Machine-learning estimates, not calculations

crystal; space group; case; theory; binding energy (positive if they attract) (Sn_Hf(-2) + W_Hf(-6) → Sn_Hf–W_Hf(-8)) [eV]
HfO2; Pca2_1, #29; Sn substituting for Hf next to W substituting for Hf; surrogate HSE06; -0.99